ZnMg4O8 [No. 166] | ML-r2SCAN+U | c-axis hole effective mass: 3 m0
Zr2Sc2In9Sn3 [No. 6] | ML-r²SCAN | single-crystal elastic constant C44: 36 GPa